# Properties predicted by machine learning for materials that may not exist (not simulated directly)

crystal & theory & remark & Young's modulus E [GPa] \\
\hline
amorphous Sb28S50Te22 & ML-r2SCAN+rVV10 & a learned potential made the glass & 20.4 \\
amorphous Ta$_2$O$_5$-SrO-ZrO$_2$-SiO$_2$ (molar ratio 44.9:30.4:18.8:5.8) & ML-r2SCAN+rVV10 & a learned potential made the glass & 84 \\
amorphous Si25Ge6Te51Sn18 & ML-r2SCAN+rVV10 & a learned potential made the glass & 24.6 \\
amorphous In36Hf34Sn30 oxide & ML-r2SCAN+rVV10 & a learned potential made the glass & 125 \\